Machine-learning estimates, not calculations

Calculations on C on O's site next to Ti on Hf's site in HfSiO4 (I41/amd) with ML-HSE06 yield a pairing energy (C_O′′ + Ti_Hf′ -> (C_O–Ti_Hf)′′′, positive = bound) of -0.61 eV.
Calculations on interstitial Co next to interstitial Co in diamond cubic Si (Fd-3m) with ML-HSE06 yield a pairing energy (neutral pair from neutral constituents, positive = bound) of 0.52 eV.
Calculations on Lu on Hf's site next to a vacancy of O in HfO2 (Pca21) with ML-HSE06 (remark: shallow levels aren't counted) yield a trap depth Ec − Et (+/0) of 2.14 eV.
Calculations on Bi on Si's site next to interstitial C in 4H-SiC (P63mc) with ML-HSE06 (remark: shallow levels aren't counted) yield a trap level Et − Ev (2+/+) of 0.98 eV.
Calculations on the (Be_Hf–Cu_Hf) defect complex in ZrHfO4 (Pc) (ordered alloy structure) with surrogate HSE06 (remark: shallow levels aren't counted) yield a trap level Et − Ev (+/0) of 0.68 eV.
With ML-predicted HSE06, we obtain for the (Mn_Al–Li_i) defect complex in wurtzite AlN a pairing energy (Mn_Al^•• + Li_i^• -> (Mn_Al–Li_i)^•••, positive = bound) of -1.07 eV.
Calculations on the (Mo_Ga–Ti_Ga) defect complex in monoclinic Ga2O3 with ML-predicted HSE06 (remark: shallow levels aren't counted) yield a trap depth Ec − Et (+/0) of 0.65 eV.
Calculations on Ga on Si's site next to Na on Si's site in β-Si3N4 (P63/m) with surrogate HSE06 (remark: shallow levels aren't counted) yield a trap depth Ec − Et (3-/4-) of 2.35 eV.